AgInSe$_2$ (101) on HgF$_2$ (100); ML-r²SCAN+rVV10 with HSE06 band edges; conduction band offset (AgInSe$_2$ relative to HgF$_2$) 0.42 eV
CsF (100) on YGaS$_2$ (11-20) [P6$_3$/mmc]; ML-r²SCAN+rVV10 with HSE06 band edges; conduction band offset (CsF relative to YGaS$_2$) 1.01 eV
GeS (100) on CuInS$_2$ (110); ML-r²SCAN+rVV10 with HSE06 band edges; conduction band offset (GeS relative to CuInS$_2$) 0.63 eV
Pnma MgB4(100) on P63/mmc WS2(0001); ML-r²SCAN+rVV10 with HSE06 band edges; conduction band offset (MgB$_4$ relative to WS$_2$) 0.92 eV
tetragonal HfO$_2$ (100) on Ge (110), fit 2; ML-r²SCAN+rVV10 with HSE06 band edges; conduction band offset (HfO$_2$ relative to Ge) 1.29 eV
ZnGa$_2$O$_4$ (110) on ScAl$_3$N$_4$ (010) [wurtzite (11-20)]; ML-r²SCAN+rVV10 with HSE06 band edges; conduction band offset (ZnGa$_2$O$_4$ relative to ScAl$_3$N$_4$) -1.84 eV
HfSe$_2$ (0001) on LaN (100); ML-r²SCAN+rVV10 with HSE06 band edges; conduction band offset (HfSe$_2$ relative to LaN) 0.00 eV
monoclinic HfO$_2$ (11-1) on BaMg$_2$Sb$_2$ (10-11), fit 2; ML-r²SCAN+rVV10 with HSE06 band edges; conduction band offset (HfO$_2$ relative to BaMg$_2$Sb$_2$) 0.53 eV
Pm-3m LaAlO3(110) on Fm-3m CaO(100); ML-r²SCAN+rVV10 with HSE06 band edges; conduction band offset (LaAlO$_3$ relative to CaO) -1.71 eV
R-3m CaCN2(01-12) on P-3m1 CaCd2Sb2(10-11); ML-r²SCAN+rVV10 with HSE06 band edges; conduction band offset (CaCN$_2$ relative to CaCd$_2$Sb$_2$) 1.70 eV
La$_2$O$_2$Se (0001) on PrOI (001); ML-r²SCAN+rVV10 with HSE06 band edges (remark: 4f levels left out); conduction band offset (La$_2$O$_2$Se relative to PrOI) 1.07 eV
SiO$_2$ (100) [I-42d] on BaS (100); ML-r²SCAN+rVV10 with HSE06 band edges; conduction band offset (SiO$_2$ relative to BaS) 1.68 eV
In$_6$S$_7$ (001) on MoSe$_2$ (0001); ML-r²SCAN+rVV10 with HSE06 band edges; conduction band offset (In$_6$S$_7$ relative to MoSe$_2$) -0.63 eV
Sr$_2$Si (001) on Ba$_3$SiO$_5$ (001); ML-r²SCAN+rVV10 with HSE06 band edges; conduction band offset (Sr$_2$Si relative to Ba$_3$SiO$_5$) -1.39 eV
Xe (110) on hexagonal MoO$_2$ (0001); ML-r²SCAN+rVV10 with HSE06 band edges; conduction band offset (Xe relative to MoO$_2$) 3.35 eV
SnO$_2$ (110) on OsSi (100), fit 2; ML-r²SCAN+rVV10 with HSE06 band edges; conduction band offset (SnO$_2$ relative to OsSi) -1.00 eV
Ba$_3$Nb$_2$O$_8$ (01-15) on LaOBr (001); ML-r²SCAN+rVV10 with HSE06 band edges; conduction band offset (Ba$_3$Nb$_2$O$_8$ relative to LaOBr) 1.00 eV
cubic ZrO$_2$ (111) on MoSe$_2$ (0001); ML-r²SCAN+rVV10 with HSE06 band edges; conduction band offset (ZrO$_2$ relative to MoSe$_2$) 1.17 eV
trigonal La$_2$O$_3$ (0001) on SnTe (111); ML-r²SCAN+rVV10 with HSE06 band edges; conduction band offset (La$_2$O$_3$ relative to SnTe) 1.98 eV
Pb$_2$O$_3$ (10-2) on Ba$_3$MgNb$_2$O$_9$ (0001); ML-r²SCAN+rVV10 with HSE06 band edges; conduction band offset (Pb$_2$O$_3$ relative to Ba$_3$MgNb$_2$O$_9$) -2.01 eV
BaO (100) on Ba$_2$ZrO$_4$ (001); ML-r²SCAN+rVV10 with HSE06 band edges; conduction band offset (BaO relative to Ba$_2$ZrO$_4$) -0.70 eV
SiC (110) [F-43m] on SnTe (110); ML-r²SCAN+rVV10 with HSE06 band edges; conduction band offset (SiC relative to SnTe) 0.12 eV
F-43m ZnTe(110) on I-43d Bi4Si3O12(110); ML-r²SCAN+rVV10 with HSE06 band edges; conduction band offset (ZnTe relative to Bi$_4$Si$_3$O$_{12}$) -0.49 eV
K$_3$AuO (110) on ZrSiO$_4$ (100); ML-r²SCAN+rVV10 with HSE06 band edges; conduction band offset (K$_3$AuO relative to ZrSiO$_4$) -0.93 eV
Pnma Mg2SiO4(101) on Fm-3m Na2S(111); ML-r²SCAN+rVV10 with HSE06 band edges; conduction band offset (Mg$_2$SiO$_4$ relative to Na$_2$S) 1.84 eV
P63/mmc WSe2(0001) on I4/mmm Ca4Sb2O(001); ML-r²SCAN+rVV10 with HSE06 band edges; conduction band offset (WSe$_2$ relative to Ca$_4$Sb$_2$O) -0.81 eV
F-43m BeS(110) on F-43m InP(100); ML-r²SCAN+rVV10 with HSE06 band edges; conduction band offset (BeS relative to InP) 1.15 eV
MgGeAs$_2$ (100) on TiS$_3$ (001); ML-r²SCAN+rVV10 with HSE06 band edges; conduction band offset (MgGeAs$_2$ relative to TiS$_3$) 0.70 eV
SnS$_2$ (0001) on SiO$_2$ (001) [P4$_1$2$_1$2]; ML-r²SCAN+rVV10 with HSE06 band edges; conduction band offset (SnS$_2$ relative to SiO$_2$) -3.08 eV
ScNiSb (100) on TiO$_2$ (100) [P4$_2$/mnm]; ML-r²SCAN+rVV10 with HSE06 band edges; conduction band offset (ScNiSb relative to TiO$_2$) 0.06 eV
Ge$_2$ON$_2$ (110) on PbZrO$_3$ (011); ML-r²SCAN+rVV10 with HSE06 band edges; conduction band offset (Ge$_2$ON$_2$ relative to PbZrO$_3$) -0.07 eV
BAs (111)B on MnPS$_3$ (001); ML-r²SCAN+rVV10 with HSE06 band edges; conduction band offset (BAs relative to MnPS$_3$) 0.23 eV